| compound | space group | functional | result |
|---|---|---|---|
| Ca₄SiN₄ | No. 14 | ML-r2SCAN | zero-point energy (ZPE) 66.7 meV/atom |
| Sr₂Sc₂O₅ | No. 71 | ML-r²SCAN with spin–orbit coupling | conduction-electron spin splitting 0.0 meV |